Estimates from a network trained on simulations for possibly hypothetical materials (not simulated directly)

crystal	space group	system	theory	work function [eV]
monoclinic Ni4Ca3Ge2	C2/m	(20-1) surface	ML-r2SCAN meta-GGA	2.90
orthorhombic PdTe	Cmcm	(010) surface	ML-r2SCAN+rVV10	4.89
Rh2Pt3Cu	P4/mmm	(001) surface	ML-r2SCAN meta-GGA	4.91
Mg5Ti7Se20	I4/m	(130) surface	ML-DFT (PBEsol)	5.51